Estimated by a model fitted to DFT

According to ML-r²SCAN+rVV10, a tetragonal Nb3Si(100)/tetragonal CoPt(001) junction has a work of separation of 4.72 J/m². At the ML-r²SCAN+rVV10 level, BaWO4(101) with a Rh(001) overlayer (remark: this method failed a lab check: a work of adhesion's change between two substrates) shows a work of separation of 0.86 J/m². According to ML-r²SCAN+rVV10, a B2 NdZn(110)/cubic RuAl(110) junction has a work of separation of 3.3 J/m². At the ML-r²SCAN+rVV10 level, P21/c Co2Al9(001) on R-3 Ba2BiSbO6(01-12) (remark: this method failed a lab check: work of separation) shows a work of separation of 1.43 J/m². According to ML-r²SCAN+rVV10, Pnma IrSi(010) on P-62m SrAs(10-10) (remark: this method failed a lab check: work of separation) has a work of separation of 2.03 J/m². According to ML-r²SCAN+rVV10, a CsCl-type HoRh(110)/body-centered cubic Na(100) junction has a work of separation of 0.96 J/m². At the ML-r²SCAN+rVV10 level, a tetragonal ScVO4(101)/cubic AlAs(110) junction shows a work of separation of 0.8 J/m². According to ML-r²SCAN+rVV10, a monoclinic MoO2(010)/rhombohedral B13C2(0001) junction has a work of separation of 4.09 J/m². At the ML-r²SCAN+rVV10 level, a tetragonal CoGa3(100)/B3 AlSb(110) junction (remark: this method failed a lab check: work of separation) shows a work of separation of 1.41 J/m². According to ML-r²SCAN+rVV10, TaC(110) with a Cu(001) overlayer (remark: this method has passed no lab check, and failed one on pairs that react) has a work of separation of 3.67 J/m². At the ML-r²SCAN+rVV10 level, a hexagonal HfB2(0001)/tetragonal Cr5B3(101) junction shows a work of separation of 5.84 J/m². According to ML-r²SCAN+rVV10, a body-centered cubic Li(111)/hexagonal HfB2(0001) junction has a work of separation of 3.85 J/m².